# Neural-network predictions for real and hypothetical materials (not first-principles results)

ScCa2Bi2 [Cmcm, no. 63] / ML-r2SCAN+rVV10 / SOC-corrected formation energy: -0.83 eV per atom
La2Si3Ga9 [Cmcm] / ML-DFT (r2SCAN) / SOC-corrected formation energy: -0.28 eV per atom
Sc7Bi [Fm-3m, no. 225] / ML-DFT (r2SCAN) / SOC-corrected formation energy: -0.15 eV per atom
LaRh2Ga2 [P4/nmm, no. 129] / ML-DFT (r2SCAN) / SOC-corrected formation energy: -0.88 eV per atom